Calculated results with some random noise added

Crystal & System & Theory & ε(0/+) − E$_{v}$ [eV] \\
\hline
hexagonal GaN & N$_{i}$–N$_{i}$ center & approximate HSE06 & 2.24 \\